Surrogate-model predictions

* 4H-SiC (space group P6<sub>3</sub>mc, No. 186), (Be<sub>Si</sub> + Ta<sub>Si</sub>) complex: surrogate HSE06 binding energy (positive if they attract) (Be_Si(-1) + Ta_Si(+1) → Be_Si–Ta_Si(0)) 0.79 eV
* monoclinic HfZrO<sub>4</sub> (space group Pc, No. 7), (W<sub>Hf</sub> + Zn<sub>Hf</sub>) complex, an ordered alloy: ML-estimated HSE06 (remark: shallow levels aren't counted) transition level below conduction band (+2/+1) 4.82 eV